Estimates, from a fitted model

Columns: ML-estimated Debye temperature [K]; ML-estimated bulk modulus B [GPa]; ML-estimated melting temperature [kelvins]; ML-estimated highest optical phonon frequency [cm⁻¹]
CsGdSe2, 190 37.1 1696 177
MoSrCu2, 220 63 1083 259
Ir0.79Re0.21, 420 364 2814 180
Sr2Mn2CuP2O2, 310 75 1578 491
Al6V6C, 590 160 1774 615
K2Ru3As3, 220 42.7 1326 330
NbMnTi, 370 169 1714 331
LaCu0.392Ag0.008Te2, 210 54 1528 176
LiNiAsO4, 530 98 1519 902
HfPt2In, 200 181 2040 161
La0.042Sc0.098Co4Sb11.68, 310 95 1134 271
As0.3Bi1.61GdNi0.72, 190 75 1331 206
Ba2Ti9As2Pd16, 240 137 1526 282
YbCuSi3, 400 102 1303 404
Sc3AuC, 410 126 1869 472
Sr2HfAlRu7Pt9, 280 214 1821 295
cubic CoNiAg (Fm-3m, No. 225), 310 141 1316 264
Ta4Al3Zn2, 390 165 1858 428
I4mm BaPdAl3, 310 63 1317 290
tetragonal SrAl4CoSi2 (P4/mmm, No. 123), 470 87 1382 431
Fe0.44Ni0.56, 420 173 1585 287
Fe0.17Ni0.83, 450 184 1614 297
Ca2Se, 290 42.5 1796 205
LaSr0.28Ba0.72NiO4, 360 121 1792 649